Surrogate-model predictions

| crystal | case | theory | result |
|---|---|---|---|
| zinc-blende InP | complex of a H_i interstitial and an extra, interstitial oxygen atom | ML-estimated HSE06 | pair binding energy (H_i(+1) + O_i(0) → H_i–O_i(+1)) 0.43 eV |
| monoclinic ZrO2 | substitutional Si on the Zr site in the first coordination shell of one Al atom in place of a host Zr atom | estimated HSE06 | charge-conserving binding energy for Al_Zr(-1) + Si_Zr(0) → Al_Zr–Si_Zr(-1) 0.68 eV |